Crystal	Symmetry	System	Theory	κ<sub>lat</sub> [W m⁻¹ K⁻¹]
cesium calcium fluoride	Pm-3m, #221	at 300 kelvin	ML-r2SCAN+U	2.68
SmCrTeO<sub>6</sub>	P-31c, #163	at 300 kelvin	ML-r2SCAN+U	9.5
Pb<sub>3</sub>MnAl<sub>5</sub>O<sub>14</sub>	P321, #150	at 300 kelvin	ML-r2SCAN+U	1.50
CuAl<sub>2</sub>GeO<sub>6</sub>	Cc, #9	at 300 kelvin	ML-r2SCAN	8.0
In<sub>2</sub>V<sub>4</sub>O<sub>13</sub>	C222<sub>1</sub>, #20	at 300 kelvin	ML-r2SCAN	1.45
MgGa<sub>2</sub>IBr<sub>7</sub>	P3m1, #156	at 300 kelvin	ML-r2SCAN+rVV10	0.78
Rb<sub>2</sub>SrMgBi<sub>2</sub>	Pmc2<sub>1</sub>, #26	at 300 kelvin	ML-r2SCAN	0.76
LiInF<sub>4</sub>	I4<sub>1</sub>/a, #88	at 300 kelvin	ML-r2SCAN	3.6
InAl3P4	P-43m	at 300 K	ML-r2SCAN+rVV10	36
FeSbS	Pbca, #61	at 300 kelvin	ML-r2SCAN	15.2
Ca(ClO2)2	Ccce	at 300 K	ML-r2SCAN+rVV10	4.3
CaNiF<sub>6</sub>	P3, #143	at 300 kelvin	ML-r2SCAN+U	1.19